K6Na3GaSb4 (P6_3/mmc, #194), K-site vacancy (V_K) by ML-r2SCAN+rVV10 with HSE06 band edges (remark: further charges may be stable) -> transition level above valence band (0/-1) 0.34 eV
Th2MgNpO8 (Cmmm, #65) by ML-HSE06 -> estimated band gap 3.62 eV
Dy4Ga4SO11 (P2/m, #10) by ML-r2SCANh -> static permittivity 14.7
PtBi/O-terminated diamond(001) interface by ML-r2SCAN with HSE06 band edges (remark: this method failed a lab check) -> electron barrier 2.73 eV
SmNiIn2 (P2_12_12, #18) by ML-r2SCAN, quasi-harmonic to first order -> mean linear thermal expansion at 300 K by r2SCAN 13.9 10⁻⁶/K
Sc2CoB6(010) surface (Pbam, #55) by ML-r²SCAN -> adsorption energy of OH by r2SCAN -2.13 eV
Rb4Ni2BiSbO12 (P1) by ML-r²SCAN -> bulk modulus 41.9 GPa
I4/mcm W5Si3(110) on I4/mmm Ca4Bi2O(001) by ML-r2SCAN+rVV10 with HSE06 band edges (remark: this method failed a lab check) -> electron barrier 0.64 eV
Y3Si5 on 4H-SiC(000-1) by ML-r²SCAN -> interface energy 1.61 J/m²
In5SnSb3Te (P1, #1) by ML-r2SCAN+rVV10 -> energy of formation -0.20 eV/atom
a-Ba0.7Al0.3O1.15/monolayer WS2 by ML-r2SCAN with hybrid band edges (remark: a learned potential made the glass; this method failed a lab check) -> electron barrier 3.08 eV
CaTiNb2O8 (Cm, #8) by ML-r²SCAN -> bulk modulus 142 GPa
Ac2MgSnO6 (P2_1/c, #14) by ML-r²SCAN -> shear modulus 77 GPa
amorphous SiO2/HfO2 with a mixed-oxide dipole layer (75% Rb, 25% Ce) by ML-r²SCAN (remark: a learned potential made the glass; this method failed a lab check; the HfO2 is largely crystalline) -> threshold shift -1.559 V
La9Cr4Ga2Tc2NiB18 (P4/mmm, #123) by ML-PBEsol -> estimated band gap 0.00 eV
Ba2Zn7In2SI2O18 (P-1, #2) by ML-r²SCAN -> hole mass 5.8 m_e